# Properties predicted by machine learning for materials that may not exist

ML-BEEF-vdW, on RPBE's structures run on YNiSi (Pnma), (101) surface finished: BEEF-vdW hydrogen adsorption energy E_ads = -0.68 eV
ML-r2SCAN+rVV10 run on non-crystalline 53.9SnO2-19.8Ga2O3-18SiO2-8.4HfO2 (mol%) (remark: a learned potential made the glass) finished: Young's modulus of elasticity = 117 GPa
ML-r2SCAN run on GaGe2IrRu3W (P2, monoclinic), (10-2) face finished: workfunction = 4.72 eV
ML-r2SCAN+U run on Fe3O2(RuO3) (Pbam, orthorhombic) finished: shear modulus of elasticity = 62 GPa
ML-r2SCANh run on Sr2Pr3TlRu2O12 (R3) finished: low-frequency dielectric constant = 24.4
ML-r2SCAN run on Zr3In10Cu8Ni (P6/mmm, hexagonal) finished: ρ(300 K) = 29.0 μΩ-cm
ML-r2SCAN run on LiGdSeS (R3m) finished: ΔHf = -2.00 eV atom⁻¹
ML-r2SCAN run on Ta4V5In (P4/mmm, tetragonal), (101) face finished: workfunction = 3.89 eV
ML-HSE06 run on AcAtBr2 (P21/m, monoclinic) finished: predicted band gap = 3.86 eV
ML-r2SCAN on a learned potential's paths run on AgZn2InSe4 (I-42m, tetragonal), Ag diffusing interstitially, ion charge: 1, path: the easiest finished: migration barrier = 0.19 eV
ML-HSE06 + SOC run on In0.0625Al0.3125Ga0.625P/ZnSe (substrate: GaAs(001)) (remark: this method failed a lab check) finished: VBO (first layer − the second layer) = 0.42 eV
ML-r2SCAN run on Fe2NiPd (P4/mmm) finished: ρ(300 K) = 3.47 μΩ-cm
ML-r2SCAN+rVV10 with HSE06 band edges run on rhombohedral Ba3W2O9(01-12)/rhombohedral MoS2(0001) finished: VBO (film − the substrate) = -1.63 eV
ML-r2SCAN+rVV10 run on C8H8Cl2S6 (P21/c) finished: valence-band hole effective mass = 5.2 m_e
ML-r2SCAN run on BaCu (Cmcm, orthorhombic) finished: predicted band gap = 0.00 eV
ML-HSE06 + SOC run on GaSb0.625As0.375/Ga0.4375In0.5625P (substrate: In0.625Al0.375As(001)) (remark: this method failed a lab check) finished: CBO (second layer − the first layer) = -0.04 eV
ML-r2SCAN+rVV10 with HSE06 band edges run on Ta(110)/Ca-terminated orthorhombic perovskite-type CaZrO3(010) finished: barrier height ΦBn = 0.90 eV
ML-r2SCAN run on Dy3ZnGa (Cmcm), (111) surface finished: surface energy per unit area = 1.21 J m⁻²
ML-r2SCAN run on Cu3Sb8Mo6Ir2Rh4 (P4/nmm) finished: predicted band gap = 0.00 eV
ML-r2SCAN run on MgFeTe2 (I-42d, tetragonal), (110) face finished: ionization potential = 5.12 eV
ML-r2SCAN run on MnSi on amorphous SiO2 (remark: a learned potential made the glass; this method failed a lab check) finished: metal gate effective work function = 4.41 eV
ML-r2SCAN run on TaSi2 on β-Ga2O3(001) finished: interface energy = 1.43 J m⁻²
ML-r2SCAN+rVV10 with HSE06 band edges run on Ca5Ga2Sb6 (Pbam, orthorhombic), Sn_{Sb} defect, at the allowed chemical potentials that minimize its formation energy (remark: further charges may be stable) finished: defect formation energy with EF halfway between the VBM and CBM = 0.37 eV
ML-r2SCAN+rVV10 with HSE06 band edges run on Al(111)/berlinite-type AlPO4(10−12) finished: barrier height ΦBn = 2.26 eV